Estimated by a model fitted to DFT

When a PrCd(100) [Pm$\bar{3}$m]/YSi$_{2}$(001) [I4$_{1}$/amd] junction is calculated with estimated r2SCAN+rVV10, the work of separation is 2.65 J/m².

When an Au$_{2}$O$_{3}$(100) [Fdd2]/KF(100) [Fm$\bar{3}$m] junction is calculated with estimated r2SCAN+rVV10, the work of separation is 0.48 J/m².

We ran estimated r2SCAN+rVV10 on a RuO$_{2}$(101) [P4$_{2}$/mnm]/RbF(100) [Fm$\bar{3}$m] junction (remark: this method failed a lab check: work of separation) and found that its work of separation is 0.51 J/m².

When a TbHg(110) [Pm$\bar{3}$m]/Ru$_{2}$B$_{3}$(10$\bar{1}$0) [P6$_{3}$/mmc] junction is calculated with estimated r2SCAN+rVV10, the work of separation is 3.26 J/m².

We ran estimated r2SCAN+rVV10 on Fm-3m Ca(111) on Cmcm HfTe5(010) and found that its work of separation is 1.89 J/m².

We ran estimated r2SCAN+rVV10 on a V$_{2}$AlC(0001) [P6$_{3}$/mmc]/Ta$_{2}$Si(211) [I4/mcm] junction and found that its work of separation is 5.17 J/m².

We ran estimated r2SCAN+rVV10 on a film of PrCuS₂(001) on TbVO₄(100) and found that its work of separation is 0.89 J/m².

We ran estimated r2SCAN+rVV10 on a ZnO(10$\bar{1}$0) [P6$_{3}$mc]/BaSe(100) [Fm$\bar{3}$m] junction and found that its work of separation is 0.9 J/m².

We ran estimated r2SCAN+rVV10 on Fm-3m Ir2P(111) on Pm-3m HoRh(100) and found that its work of separation is 4.26 J/m².

When a Bi$_{2}$Te$_{3}$(0001) [R$\bar{3}$m]/TlAlF$_{4}$(001) [P4/mmm] junction is calculated with estimated r2SCAN+rVV10, the work of separation is 0.2 J/m².

When P3121 IrGe4(0001) on Fm-3m Ir(100) is calculated with estimated r2SCAN+rVV10, the work of separation is 4.21 J/m².

We ran estimated r2SCAN+rVV10 on an YPt$_{3}$(100) [Pm$\bar{3}$m]/Ag$_{2}$BaGeS$_{4}$(110) [I$\bar{4}$2m] junction (remark: this method failed a lab check: work of separation) and found that its work of separation is 1.77 J/m².

We ran estimated r2SCAN+rVV10 on a Pt$_{2}$Si(101) [I4/mmm]/CdSe(11$\bar{2}$0) [P6$_{3}$mc] junction (remark: this method failed a lab check: work of separation) and found that its work of separation is 1.21 J/m².

When a BaPd(010) [Cmcm]/CoGa(110) [Pm$\bar{3}$m] junction is calculated with estimated r2SCAN+rVV10, the work of separation is 1.39 J/m².

We ran estimated r2SCAN+rVV10 on Fd-3m YNi2(100) on Fm-3m Ni(110) and found that its work of separation is 3.87 J/m².

When a Mo$_{2}$N(101) [I4$_{1}$/amd]/SrIn$_{2}$O$_{4}$(101) [Pnma] junction is calculated with estimated r2SCAN+rVV10 (remark: this method failed a lab check: work of separation), the work of separation is 2.43 J/m².

We ran estimated r2SCAN+rVV10 on CuPd(110) on CeO2(111) (fluorite structure) (remark: this method failed a lab check: a work of adhesion's change between two substrates) and found that its work of separation is 1.41 J/m².

When a NbN(10$\bar{1}$2) [P$\bar{6}$m2]/Zn$_{2}$SnO$_{4}$(010) [Imma] [spinel (110)] junction is calculated with estimated r2SCAN+rVV10 (remark: this method failed a lab check: work of separation), the work of separation is 4.24 J/m².

When Be(0001) on Mo$_{2}$C(101) is calculated with estimated r2SCAN+rVV10 (remark: this method has passed no lab check, and failed one on pairs that react), the work of separation is 3.6 J/m².

We ran estimated r2SCAN+rVV10 on a Nb$_{2}$AlC(0001) [P6$_{3}$/mmc]/TaS$_{2}$(0001) [P6$_{3}$/mmc] junction and found that its work of separation is 3.02 J/m².

When AgMg(110) on Nb$_{2}$O$_{5}$(100) is calculated with estimated r2SCAN+rVV10 (remark: this method failed a lab check: a work of adhesion's change between two substrates), the work of separation is 1.35 J/m².

When a CdTe(100) [F$\bar{4}$3m]/AgInO$_{2}$(01$\bar{1}$2) [R$\bar{3}$m] junction is calculated with estimated r2SCAN+rVV10, the work of separation is 0.69 J/m².

We ran estimated r2SCAN+rVV10 on Fm-3m RbBr(100) on Fm-3m KF(100) and found that its work of separation is 0.21 J/m².

We ran estimated r2SCAN+rVV10 on a Ta$_{2}$AlC(0001) [P6$_{3}$/mmc]/As$_{2}$Te$_{3}$(201) [C2/m] junction (remark: this method failed a lab check: work of separation) and found that its work of separation is 3.15 J/m².

We ran estimated r2SCAN+rVV10 on a V$_{2}$AlC(10$\bar{1}$0) [P6$_{3}$/mmc]/V$_{2}$GaC(10$\bar{1}$0) [P6$_{3}$/mmc] junction and found that its work of separation is 5.01 J/m².

When a CoAl(110) [Pm$\bar{3}$m]/NbN(10$\bar{1}$1) [P$\bar{6}$m2] junction is calculated with estimated r2SCAN+rVV10, the work of separation is 3.69 J/m².

We ran estimated r2SCAN+rVV10 on a K$_{2}$SiF$_{6}$(111) [Fm$\bar{3}$m]/Li$_{3}$Sb(111) [Fm$\bar{3}$m] junction and found that its work of separation is 0.38 J/m².

We ran estimated r2SCAN+rVV10 on a HfRu(110) [Pm$\bar{3}$m]/TaRu(110) [P4/mmm] junction and found that its work of separation is 5.01 J/m².

When a LiAlSi(100) [F$\bar{4}$3m]/BaPbO$_{3}$(100) [Imma] junction is calculated with estimated r2SCAN+rVV10, the work of separation is 3.47 J/m².

When Ti(0001) on TaN-terminated tungsten carbide-type TaN(10$\bar{1}$1) is calculated with estimated r2SCAN+rVV10 (remark: this method has passed no lab check, and failed one on pairs that react), the work of separation is 4.89 J/m².

When a Zr$_{3}$AlN(001) [Cmcm]/MgBe$_{2}$N$_{2}$(0001) [P$\bar{3}$m1] junction is calculated with estimated r2SCAN+rVV10 (remark: this method failed a lab check: work of separation), the work of separation is 1.12 J/m².

We ran estimated r2SCAN+rVV10 on P21/m V2O5(001) on R-3m KPrS2(0001) and found that its work of separation is 0.65 J/m².